A fitted model's guesses

Formula  Space group  Functional  Static dielectric constant ε0
Fr2MgTe6  No. 167  ML-r2SCAN and r2SCAN+rVV10  12.9
SrCuFeF7  No. 9  ML-r2SCAN+U and HSE06  9.5
FeB2(PO4)3  No. 5  ML-r2SCAN+U and HSE06  5.70
Ba2MgHfTe5  Cmc21  ML-r2SCAN and r2SCAN+rVV10  23.3
NaHoF4  C2/c  ML-r2SCAN meta-GGA  8.0
SrLaAgTe3  C2/m  ML-r2SCAN and r2SCAN+rVV10  15.5
SrZn2As2  No. 164  ML-r2SCAN meta-GGA  18.1
C11H13NO3S  No. 36  ML-r2SCAN meta-GGA  3.66
KCu2B3Se6  No. 33  ML-r2SCAN meta-GGA  8.3
HoS5  No. 11  ML-r2SCAN meta-GGA  8.7
MgBr2  No. 58  ML-r2SCAN and r2SCAN+rVV10  7.0
KBiS2  No. 12  ML-r2SCAN and r2SCAN+rVV10  40.5